Mg3RuAg2In3 (P-62m) was studied in ML-r²SCAN, where its volumetric mass density equals 7.05 g cm⁻³.
La2Mn3O9 (P-3c1) was studied in ML-r2SCAN shifted to the HSE06 gap, where its Vd equals 12.6.